ML estimates:

[ML-r2SCAN meta-GGA] Li9Ac3TlAsP6 (#2): effective mass of the hole polaron = 0.7 m_0
[ML-r2SCAN meta-GGA] Na9Hg2As3Se14 (#111): effective mass of the hole polaron = 2.2 m_0
[ML-r2SCAN meta-GGA] CdAl4P4Se (#160): effective mass of the hole polaron = 1.1 m_0
[ML-r2SCAN meta-GGA] Tm2CdS4 (Fd-3m): effective mass of the hole polaron = 1.6 m_0